## ZnTe0.5625S0.4375/Ge0.9375Si0.0625 heterojunction, strained to Ge (001)
ML-HSE06 + spin-orbit coupling results
remark: this method failed a lab check
hole barrier from the first layer into the second: -0.84 eV